amorphous arsenic-antimony-tellurium-sulfur (16 at.% As, 29 at.% Sb, 28 at.% Te and 27 at.% S) / an ML model of a learned potential / volumetric mass density: 4.96 g/cm³